Estimates only: a machine-learned model predicted what each named method would give, and no value below is a calculation or measurement. Some random noise has been added.

The ML-estimated HSE06 number for the defect binding energy (pair and separate parts all uncharged, positive means bound) of bulk 2H-MoS2 with the Si-on-S substitution sitting right next to an extra Ni atom between lattice sites is about 1.8 eV.
Our ML-estimated r2SCAN estimate of the segregation energy per dopant atom for an extra Al atom between lattice sites at the boundary between Si(001) and a film of V3Ge (relaxed from COD 1538974) (remark: an idealized interface) is -1.1 eV.
As for the Al(111)/rutile-type SnO2(110) boundary decorated with B at a dose of 2.3e14 cm^-2 (remark: this method failed a lab check: a work of adhesion's change between two substrates), the interfacial work of separation with ML-estimated r2SCAN+rVV10 comes out at about 1.7 J/m².
When a single Na interstitial bound to the vacancy-dopant cluster B2V in Si (Fd-3m) is treated with ML-estimated HSE06, the interstitial binding energy (relative to the existing neutral cluster and a distant neutral interstitial, positive if bound) is about 3.4 eV.
Q: What is the ML-estimated HSE06 neutral-pair binding energy for an interstitial Zn atom adjacent to substitutional H on the Ge site in SiGe, ordered as zinc blende (the real alloy is random)? A: 3.68 eV.
Method: ML-estimated HSE06; property: association energy (energy released on pairing, with all species neutral); structure: the nearest-neighbour configuration of Cu on the Ga sublattice and an interstitial Zn atom in zinc-blende GaSb; value: 1.5 eV.
The predicted relaxed separation energy per unit area for anti-rutile-type Ti2N(111) covered first with 2.3e14 atoms/cm² of B and then with Bi(0001) (remark: this method has passed no lab check, and failed one on pairs that react), using ML-estimated r2SCAN+rVV10, is about 1.32 J/m².
The ML-estimated r2SCAN prediction for the interface segregation energy of a substitutional P atom at the interface that SiGe(110) forms with IrGe (remark: an idealized interface) is -1.0 eV.
The ML-estimated r2SCAN functional places the relaxed film-substrate work of separation for the AgMg(110)/ZnTiO3(0001) (ilmenite structure) boundary decorated with 6.8 F atoms per square nanometre (remark: not checked against measurements) at 1.2 J/m2.
Checked the ML-estimated r2SCAN+rVV10 relaxed work of separation (cost per unit area of detaching the film, with the impurity on the more favourable face) for Al(111) deposited over a sheet density of 6.6e14 C atoms per cm² on HfC(110) (rock salt structure) (remark: this method has passed no lab check, and failed one on pairs that react) and got 2.9 J/m².
[ML-estimated HSE06] The binding energy (energy released when two neutral defects form a neutral pair) for the 1NN complex of a substitutional Pd atom with the Pd_Si substitutional defect in silicon is about 0.6 eV.
Modelling Ni occupying one Al site and Cd on the Al sublattice on neighbouring sites in α-Al2O3 with ML-estimated HSE06, one finds that the binding energy (separated minus paired, all defects neutral) is 1.04 eV.
For a system consisting of the Al interstitial at the plane of contact between NiSi2 and Ge(110) (remark: an idealized interface), the ML-estimated r2SCAN segregation energy (dopant energy at the best interface site minus that inside the semiconductor) is about -1.9 eV.
Note on Mo(110) on B-type pentoxide-type Nb2O5(111) with C at a coverage of 1 ML between them (remark: not checked against measurements): work of separation with ML-estimated r2SCAN is about 0.41 J/m².
We report the ML-estimated HSE06 pairwise binding energy for a complex of the Cr_i defect and substitutional Ca on the Si site at nearest-neighbour separation in silicon (remark: all defects neutral) as 2.4 eV.
The entry for the defect in Si made by adding the C interstitial to a single Mg4V defect (remark: all defects neutral) records the ML-estimated HSE06 binding energy of the added interstitial as 2.1 eV.
In ML-estimated HSE06, the neutral-pair binding energy associated with a defect pair in ZnTe with Sc on the Zn sublattice next to the Pd_Zn substitutional defect is 1.0 eV.
Estimated dopant segregation energy (positive if the dopant prefers the semiconductor interior to every interface site) for an interface between HfGe2 and Si(110) containing one B atom in an interstitial position (remark: an idealized interface) (ML-estimated r2SCAN): about -4.44 eV.
